# ML estimates for possibly hypothetical materials

Formula & Space group & Method & Magnetic moment [μ_B/atom] \\
\hline
CaGe7P12 & R-3 & ML-DFT (r2SCAN) & 0.00 \\